A fitted model's guesses for real and hypothetical materials (not calculations).

Within ML-r2SCAN meta-GGA, monoclinic Pd8 Si2 Te1 [No. 12] is found to have a plasma frequency of 4.3 eV.
Within ML-r²SCAN+rVV10, monoclinic As4 Ca7 S1 Sb8 [No. 11] is found to have a plasma frequency of 2.7 eV.